Properties predicted by machine learning for known or invented materials (not simulated directly).

Crystal; Symmetry; System; Theory; Remark; Result
Si4Se3O; P-1, no. 2; O-on-Si antisite defect, at the chemical potential limit most favorable to the defect; ML-r²SCAN+rVV10 with HSE06 band edges; further charges may be stable; defect formation energy with EF halfway between the VBM and CBM 2.61 eV
Mg5Si3O11; P-1, no. 2; Si-site Mn; an ML model of the study of a defect (r²SCAN, against HSE06's band edges); further charges may be stable; defect formation energy at mid-gap under the most favorable growth conditions 1.17 eV
Zn2Al2Te5; P21; Br on Te's site; an ML model of the study of a defect (r²SCAN, against HSE06's band edges, with one trapped carrier's self-interaction removed); further charges may be stable; defect formation energy at mid-gap under the most favorable growth conditions 0.87 eV
BaCa5Te6; C2/m, no. 12; Ca-site Pm, at the chemical potential limit most favorable to the defect; ML-r²SCAN+rVV10 with HSE06 band edges; further charges may be stable; defect formation energy with EF halfway between the VBM and CBM -0.65 eV
Tl3SbS3; R3m, no. 160; S-site Cl, at the chemical potential limit most favorable to the defect; ML-r²SCAN+rVV10 with HSE06 band edges; further charges may be stable; defect formation energy with EF halfway between the VBM and CBM 0.51 eV
Mg2ZnP2; P3m1; interstitial Ga, in the growth that favours it most; ML-r²SCAN with HSE06 band edges; further charges may be stable; defect formation energy with EF halfway between the VBM and CBM 2.30 eV
Mg6Zn3SiBi2Te13; I-42d, no. 122; Te-on-Mg antisite defect, at the chemical potential limit most favorable to the defect; ML-r²SCAN+rVV10 with HSE06 band edges; further charges may be stable; defect formation energy with EF halfway between the VBM and CBM 1.35 eV
ordered BeSe0.25S0.75; R3m, no. 160; Be self-interstitial; an ML model of the study of a defect (r²SCAN, against HSE06's band edges); further charges may be stable; defect formation energy at mid-gap under the most favorable growth conditions 3.13 eV
K3Zn9Cu7S14; P21, no. 4; S monovacancy, at the chemical potential limit most favorable to the defect; ML-r²SCAN with HSE06 band edges; further charges may be stable; defect formation energy with EF halfway between the VBM and CBM 2.13 eV
Si; P63/mmc; N on Si's site, in the growth that favours it most; ML-r²SCAN with HSE06 band edges; further charges may be stable; defect formation energy with EF halfway between the VBM and CBM 3.94 eV
Ag2HfTe2S; Cmc21, no. 36; Te-site Pd, at the chemical potential limit most favorable to the defect; ML-r²SCAN+rVV10 with HSE06 band edges; further charges may be stable; defect formation energy with EF halfway between the VBM and CBM 1.98 eV
ordered Cd0.75Zn0.25S; P-43m, no. 215; S-site N, at the chemical potential limit most favorable to the defect; ML-r²SCAN with HSE06 band edges; further charges may be stable; defect formation energy with EF halfway between the VBM and CBM 2.87 eV
Mg6SeS5; C2/m, no. 12; Mg-site As, at the chemical potential limit most favorable to the defect; ML-r²SCAN with HSE06 band edges; further charges may be stable; defect formation energy with EF halfway between the VBM and CBM 1.54 eV
magnesium molybdate (MgMoO4); C2/m, no. 12; interstitial Cr atom; an ML model of the study of a defect (r²SCAN, against HSE06's band edges); further charges may be stable; defect formation energy at mid-gap under the most favorable growth conditions 2.03 eV
InPS4; I-4, no. 82; In-site Mg, at the chemical potential limit most favorable to the defect; ML-r²SCAN with HSE06 band edges; further charges may be stable; defect formation energy with EF halfway between the VBM and CBM 0.17 eV
NbSeCl3; P2/c, no. 13; Cl-site Li, at the chemical potential limit most favorable to the defect; ML-r²SCAN+rVV10 with HSE06 band edges; further charges may be stable; defect formation energy with EF halfway between the VBM and CBM 1.77 eV